Cu2LaGaO5 [P21/c] by ML-r2SCAN+U → net moment 0.00 μB per atom